## Ti2O(SO4) [P-421c]
ML-r²SCAN results
valence-band separation Ev1 − Ev2: 0.016 eV

## Mg10TaTiGa10Hg2 [No. 129]
ML-r²SCAN results
hyperbolic bandwidth: 0.000 eV

## BaY2Si2Se7F2 [No. 2], vanadium substituting for Y, Δμ at the growth limit of lowest defect ΔHf
ML-r2SCAN with HSE06 band edges results
remark: further charges may be stable
formation energy at the VBM for charge state +1: 0.54 eV

## Ba2Mg6InAl [R-3m]
ML-r²SCAN results
CIE L*: 84.3